H in Ir at 600 K was studied in ML-r²SCAN, where its grain boundary segregation free energy equals -0.57 eV.
monolayer HfS2 on Zn(10-10) was studied in ML-r²SCAN+rVV10 with HSE06 band edges (remark: this method failed a lab check), where its Schottky barrier to the conduction band equals 0.29 eV.
Within ML-HSE06 + SOC, the interface of ZnSe with GaAs₀.₈₇₅Sb₀.₁₂₅, (110) orientation, at the in-plane lattice constant of GaAs (remark: this method failed a lab check) is found to have a CBM of GaAs₀.₈₇₅Sb₀.₁₂₅ relative to ZnSe of -0.06 eV.
Within ML-r²SCAN and r²SCAN+rVV10, Rb₂P₂S₆ in Immm, no. 71 is found to have a static dielectric constant of 6.00.
Within ML-r²SCAN, ordered ScAl₀.₅In₀.₅GeRh in P1, no. 1 is found to have a bulk modulus of 120 GPa.
The neutral Se vacancy in Ag₂ZnSiSe₄ in I-4, no. 82 (Se-rich chemical potentials) was studied in ML-r²SCAN+rVV10, where its formation enthalpy equals 2.36 eV.
CrPO₄ in Cmcm, no. 63 was studied in ML-HSE06, where its optical permittivity ε_opt equals 3.49.
Within ML-r²SCAN, amorphous Fe73B20Zr7 (remark: a learned potential made the glass) is found to have a formation energy per atom of 0.00 eV per atom.
LiMg₂Ni₃ in Amm2, no. 38 was studied in ML-r²SCAN (remark: without LO-TO splitting), where its highest optical phonon frequency at Γ equals 391 cm^-1.
The (01-15) surface of PbSnZn2Te4 in R3m was studied in ML-r²SCAN+rVV10, where its surface energy γ equals 0.38 J/m2.
amorphous As₁₈Te₆₀Se₂₂ was studied in ML-r²SCAN+D3 (remark: a learned potential made the glass), where its formation energy per atom equals 0.09 eV per atom.
Within ML-r²SCAN+rVV10, bilayer FeTe2 (remark: this method failed a lab check) is found to have a work of separation W_sep of 0.446 J/m2.
Within ML-r²SCAN, Rb₇FeLi₂O₆ in P-1, no. 2 is found to have an average electron effective mass of 0.51 m_0.
Within ML-r²SCAN+rVV10, PbPuI₆ in I-42m, no. 121 is found to have a hole effective mass mh* of 1.25 m_0.
ordered Sc₃SiSe₁.₅S₀.₅ in C2/m, no. 12 was studied in ML-r²SCAN, where its estimated VBM–CBM gap equals 0.00 eV.
a Bi₃Cd gate electrode on a-HfO₂ was studied in ML-r²SCAN (remark: a learned potential made the glass), where its unrelaxed work of adhesion equals 0.35 J/m2.
Within ML-r²SCAN+rVV10, Li₆Y₂RhSBr₁₃ in C2/m, no. 12 is found to have an average electron effective mass of 2.15 m_0.
Within ML-r²SCAN, SrMnPF in P4/nmm (remark: without LO-TO splitting) is found to have a highest optical phonon frequency at Γ of 334 cm^-1.
Within ML-r²SCAN with HSE06's shift, amorphous (Ta₂O₅)₀.₅₂₈(Nb₂O₅)₀.₃₂₄(GeO₂)₀.₁₄₈ (remark: a learned potential made the glass; this method failed a lab check) is found to have an estimated Tauc band gap of 4.38 eV.
Within ML-HSE06 + SOC, the interface of In₀.₁₂₅Al₀.₇₅Ga₀.₁₂₅N with Al₀.₇₅Ga₀.₂₅N, (0001) orientation, at the in-plane lattice constant of GaN (remark: this method failed a lab check) is found to have a VBM of In₀.₁₂₅Al₀.₇₅Ga₀.₁₂₅N relative to Al₀.₇₅Ga₀.₂₅N of 0.04 eV.
Within ML-r²SCAN, Sr₂IrNbO₆ in P2₁/m, no. 11 is found to have an optical permittivity ε_opt of 7.21.
The O vacancy in AlTaO₄ in C2/m, no. 12 was studied in ML-DD-RSH-CAM (remark: further charges may be stable), where its (0/-1) thermodynamic transition level above the valence band edge equals 6.33 eV.
A F substitutional on S in ordered ZrSe₀.₅S₁.₅ in C2/m, no. 12 was studied in ML-r²SCAN+rVV10 with HSE06 band edges (remark: further charges may be stable), where its (+1/0) thermodynamic transition level above the valence band edge equals 1.30 eV.
Within ML-r²SCAN+rVV10 with HSE06 band edges, monolayer MoS₂ in contact with CoSi₂(110) (remark: this method failed a lab check) is found to have a Schottky barrier to the conduction band of 0.58 eV.